Estimates for ideal, clean interfaces

| Crystal | Theory | Remark | Result |
|---|---|---|---|
| film of Cd(0001) on Sn-terminated orthorhombic perovskite-structured CaSnO₃(010) | estimated r2SCAN+rVV10 | this method failed a lab check: a work of adhesion's change between two substrates | interface separation energy 1 J/m^2 |
| Y₂C₃(100) on top of Co₂FeGa(100) | estimated r2SCAN+rVV10 | - | work of separation per unit area 2.82 J/m^2 |
| P63/mmc Zr2InN(0001) on P6322 Ni3N(10-11) | estimated r2SCAN+rVV10 | - | work of separation per unit area 4.85 J/m^2 |
| Ta₂C(0001) on top of MgAl₂C₂(0001) | estimated r2SCAN+rVV10 | this method failed a lab check: work of separation | work of separation per unit area 2.77 J/m^2 |
| CuAlS₂(110) on top of TiO₂(101) [I4₁/amd] | estimated r2SCAN+rVV10 | - | work of separation per unit area 1.27 J/m^2 |
| NbSb₂(001) on top of ScAl₃N₄(010) [wurtzite (11-20)] | estimated r2SCAN+rVV10 | this method failed a lab check: work of separation | work of separation per unit area 1.62 J/m^2 |
| NiS(101̄1) on top of Pd₂Si(0001) | estimated r2SCAN+rVV10 | - | work of separation per unit area 1.82 J/m^2 |
| Nb₂Se₃(101̄) on top of hexagonal CdSe(112̄0) | estimated r2SCAN+rVV10 | this method failed a lab check: work of separation | work of separation per unit area 0.35 J/m^2 |
| ScNi₂(100) on top of PdTe₂(0001) | estimated r2SCAN+rVV10 | - | work of separation per unit area 2.69 J/m^2 |
| cubic TaN(100) on top of ScPd₃(100) | estimated r2SCAN+rVV10 | - | work of separation per unit area 2.81 J/m^2 |
| hexagonal CdSe(101̄0) on top of SrGeO₃(101̄) | estimated r2SCAN+rVV10 | - | work of separation per unit area 0.53 J/m^2 |
| Co₂Si(101) on top of Li₃P(0001) | estimated r2SCAN+rVV10 | this method failed a lab check: work of separation | work of separation per unit area 1.9 J/m^2 |